Machine-learning estimates, not calculations

Within ML-HSE06, a Cr atom at an interstitial site beside Au in place of one Si atom in 4H-SiC (remark: shallow levels aren't counted) is found to have a 0/-1 charge-state transition energy above the VBM of 1.76 eV.
Within surrogate HSE06, a V_Ga vacancy paired with a Be_i interstitial in alpha-GaN is found to have a binding energy (attraction positive) for v_Ga(-1) + Be_i(+2) → v_Ga–Be_i(+1) of 3.5 eV.
Within surrogate HSE06, the S-on-O substitution next to one Mo atom in place of a host Hf atom in monoclinic HfO2 is found to have a pair binding energy at total charge -1 of 0.85 eV.
Within surrogate HSE06, La substituting for In adjacent to a single C interstitial in zinc-blende InP is found to have a binding energy evaluated at the conduction band's bottom of 0.33 eV.